# Values estimated by a neural network for real and hypothetical materials (not first-principles results)

monoclinic In3La2As5 (C2) / ML-HSEsol / static dielectric constant: 26.3
hexagonal tantalum diboride (P6/mmm) / ML-r2SCAN, quasi-harmonic to first order / mean linear thermal expansion at 300 K by r2SCAN: 7.1 10⁻⁶/K
monoclinic K4Na3AgTe4 (P21/m) / ML-r2SCAN+rVV10 / mean electron effective mass: 0.261 electron masses
largely disordered Ta3Ca on amorphous ZrO2 / ML-r2SCAN meta-GGA (remark: a learned potential made the glass; this method failed a lab check) / effective work function: 3.53 eV